Surrogate-model predictions

At the ML-predicted r2SCAN+rVV10 level, zinc-blende BeTe(110) covered by perovskite YScO3(100) shows a separation work of 1.71 J/m2.
At the ML-predicted r2SCAN+rVV10 level, tetragonal TiGa3(101) covered by AuCu3-type TmIn3(100) shows a separation work of 2.22 J/m2.
According to ML-predicted r2SCAN+rVV10, hexagonal Pd2Ge(10-10) covered by kagome CoSn(20-21) has a separation work of 2.61 J/m2.
At the ML-predicted r2SCAN+rVV10 level, hexagonal Mg(0001) covered by monoclinic Co2Al9(101) shows a separation work of 2.04 J/m2.
At the ML-predicted r2SCAN+rVV10 level, C2221 Y3TaO7(110) on P-3m1 CaMg2As2(0001) shows a separation work of 1.11 J/m2.
According to ML-predicted r2SCAN+rVV10, P63/mmc Ti2InN(0001) on Fm-3m Pt(100) has a separation work of 6.63 J/m2.
According to ML-predicted r2SCAN+rVV10, 1T'-MoTe2(001) covered by hexagonal Dy(10-10) has a separation work of 1.73 J/m2.
At the ML-predicted r2SCAN+rVV10 level, cubic ScPd3(111) covered by orthorhombic VB(010) shows a separation work of 3.76 J/m2.
At the ML-predicted r2SCAN+rVV10 level, Pm-3m SrTl(111) on P63/mcm Mn5Ge3(10-10) shows a separation work of 1.62 J/m2.
At the ML-predicted r2SCAN+rVV10 level, tetragonal HfH2(101) covered by bcc Ta(110) shows a separation work of 3.78 J/m2.
According to ML-predicted r2SCAN+rVV10, P-31c Ti6O(10-10) on Pa-3 PdSb2(111) has a separation work of 3.89 J/m2.
At the ML-predicted r2SCAN+rVV10 level, orthorhombic MgTi2O5(001) covered by rhombohedral LiPb(01-12) (remark: this method failed a lab check: work of separation) shows a separation work of 1.02 J/m2.
At the ML-predicted r2SCAN+rVV10 level, cubic TiIr3(110) covered by tetragonal Nb4O5(100) shows a separation work of 4.6 J/m2.
At the ML-predicted r2SCAN+rVV10 level, tetragonal PbClF(001) covered by TiSi2(001) [Fddd] (remark: this method failed a lab check: work of separation) shows a separation work of 0.73 J/m2.
At the ML-predicted r2SCAN+rVV10 level, cubic PtP2(100) covered by cubic PbTiO3(110) shows a separation work of 1.26 J/m2.
According to ML-predicted r2SCAN+rVV10, CsCl-type TmTl(110) covered by δ-Ni2Si(100) has a separation work of 3.13 J/m2.
At the ML-predicted r2SCAN+rVV10 level, P63/mmc PtSn(10-10) on Pmc21 ScAlN2(110) [wurtzite (10-10)] (remark: this method failed a lab check: work of separation) shows a separation work of 1.45 J/m2.
At the ML-predicted r2SCAN+rVV10 level, rhombohedral LiCoO2(10-14) covered by tetragonal SrWO4(001) shows a separation work of 0.94 J/m2.
At the ML-predicted r2SCAN+rVV10 level, rhombohedral RbTmS2(10-14) covered by monoclinic Ta2O5(100) shows a separation work of 0.7 J/m2.
At the ML-predicted r2SCAN+rVV10 level, tetragonal BiOF(001) covered by kesterite Cu2ZnSnS4(100) shows a separation work of 0.28 J/m2.
According to ML-predicted r2SCAN+rVV10, Imma BaAg2(121) on Immm Rb2PtS2(011) (remark: this method failed a lab check: work of separation) has a separation work of 0.5 J/m2.
At the ML-predicted r2SCAN+rVV10 level, hexagonal NbB2(10-11) covered by tetragonal Ti4O5(101) shows a separation work of 2.94 J/m2.
According to ML-predicted r2SCAN+rVV10, tetragonal PdS(110) covered by rhombohedral CuRhO2(10-14) has a separation work of 0.95 J/m2.
According to ML-predicted r2SCAN+rVV10, Imma BaAg2(112) on Cmcm VB(010) has a separation work of 2.26 J/m2.
According to ML-predicted r2SCAN+rVV10, orthorhombic SrHfO3(101) covered by ilmenite-type CaSnO3(01-12) has a separation work of 2.39 J/m2.
According to ML-predicted r2SCAN+rVV10, P-31m Ta2N(0001) on P-3m1 ZrSe2(0001) (remark: this method failed a lab check: work of separation) has a separation work of 1.98 J/m2.
According to ML-predicted r2SCAN+rVV10, Pm-3m YAg(100) on Fm-3m PrN(100) (remark: this method failed a lab check: work of separation) has a separation work of 2.24 J/m2.
At the ML-predicted r2SCAN+rVV10 level, MAX-phase V2GaC(0001) covered by monoclinic Pd5B2(201) shows a separation work of 4.61 J/m2.
According to ML-predicted r2SCAN+rVV10, cubic ZrOS(110) covered by cubic Ba3SnO(100) (remark: this method failed a lab check: work of separation) has a separation work of 1.52 J/m2.
According to ML-predicted r2SCAN+rVV10, δ-ZnCl2(100) covered by orthorhombic Cu2SnTe3(010) (remark: this method failed a lab check: work of separation) has a separation work of 0.54 J/m2.
At the ML-predicted r2SCAN+rVV10 level, hcp Er(0001) covered by hexagonal TaB2(10-12) shows a separation work of 3.98 J/m2.
According to ML-predicted r2SCAN+rVV10, P63/mmc Co(0001) on R-3m Ba3P2O8(0001) (remark: this method failed a lab check: work of separation) has a separation work of 0.4 J/m2.